Neural-network predictions for materials that may not exist (not calculations):

Pd$_3$CoTi$_8$ (space group P4/mmm, No. 123) / ML-r2SCAN / ρλ product along the best axis: 11.2 ×10⁻¹⁶ Ω m²
ScWFe6Pt5 (space group Imm2) / ML-r2SCAN / ρλ product along the best axis: 17.0 ×10⁻¹⁶ Ω m²